These calculated values have been blurred a little, so none is exact

monoclinic ZrO2, Cl_O-Nb_Zr associate / approximate HSE06 / transition level above valence band (+1/0): 3.78 eV
α-quartz SiO2 (P3221), C on O's site next to Zr on Si's site / approximate HSE06 (remark: C_O–Zr_Si(-1) has rearranged away from the named sites) / transition level above valence band (0/-1): 3.61 eV
alpha-Al2O3, C_Al-O_i associate / approximate HSE06 / transition level above valence band (+2/+1): 2.08 eV
Si, Au_Si-Cr_i associate / approximate HSE06 / transition level above valence band (0/-1): 0.99 eV
monoclinic HfO2, N_O-Si_Hf associate / approximate HSE06 (remark: N_O–Si_Hf(+4) has rearranged away from the named sites) / transition level above valence band (+4/+3): 0.1 eV
zinc-blende SiGe, C_Si-F_i associate, ordered alloy phase / approximate HSE06 (remark: C_Si–F_i(+1) can rearrange into a lower defect; C_Si–F_i(-1) can rearrange into a lower defect) / transition level above valence band (+1/-1): 0.52 eV
hexagonal La2O3, Hf_La-N_O associate / approximate HSE06 (remark: Hf_La–N_O(+5) may not be converged) / transition level above valence band (+5/+3): 1.24 eV
Si2N2O (Cmc21), F on O's site next to P on Si's site / approximate HSE06 / transition level above valence band (+1/0): 2.47 eV
romarchite (SnO), N_O-V_Sn associate / approximate HSE06 / transition level above valence band (-1/-3): 0.34 eV
cubic diamond (C), B_C-V_C associate / approximate HSE06 / transition level above valence band (+1/0): 0.89 eV
cubic Y2O3, N_O-Si_Y associate / approximate HSE06 / transition level above valence band (+1/0): 2.15 eV
wurtzite AlN (P63mc), S on N's site next to a vacancy of N / approximate HSE06 / transition level above valence band (+1/0): 3.6 eV
β-Si3N4 (P6_3/m), Hf_Si-Mg_Si associate / approximate HSE06 (remark: the host may rearrange around Hf_Si–Mg_Si(+1)) / transition level above valence band (+1/0): -0.02 eV
rhombohedral AlLaO3 (R-3c), Mg_Al / approximate HSE06 / transition level above valence band (0/-1): 0.03 eV
monoclinic Ga2O3, Ca_Ga-Li_i associate / approximate HSE06 / transition level above valence band (+1/0): 0.58 eV
ZnO, Al_Zn-V_Zn associate / approximate HSE06 / transition level above valence band (+1/0): 0.27 eV
2H-WS2 (P6_3/mmc), N_S-N_S associate / approximate HSE06 (remark: N_S–N_S(-1) has its parts in two layers; N_S–N_S(-2) has its parts in two layers) / transition level above valence band (-1/-2): 0.38 eV
h-BN, Si_B-V_B associate / approximate HSE06 (remark: Si_B–v_B(-3) may not be converged) / transition level above valence band (-2/-3): 5.73 eV
Ge, C_Ge-H_i associate / approximate HSE06 (remark: at or just beyond a band edge in HSE06) / transition level above valence band (+1/0): 0.26 eV
4H-SiC (P6_3mc), Mg_Si-V_Si associate / approximate HSE06 (remark: Mg_Si–v_Si(+2) can rearrange into a lower defect; Mg_Si–v_Si can rearrange into a lower defect; at or just beyond a band edge in HSE06) / transition level above valence band (+2/+1): -0.45 eV
monoclinic ZnGaInO4 (P2/m), Sn_In-Zn_Ga associate, ordered alloy phase / approximate HSE06 / transition level above valence band (+1/0): 0.37 eV
monoclinic ZrHfO4 (Pc), Ga_Hf-Ta_Hf associate, ordered alloy phase / approximate HSE06 / transition level above valence band (-1/-2): 5.21 eV
tetragonal GeO2, Al_Ge-Si_Ge associate / approximate HSE06 / transition level above valence band (0/-1): -0.05 eV
molybdenite (MoS2) (P6_3/mmc), P_S-V_Mo associate / approximate HSE06 (remark: P_S–v_Mo(-3) may not be converged; P_S–v_Mo can rearrange into a lower defect) / transition level above valence band (-2/-3): 1.33 eV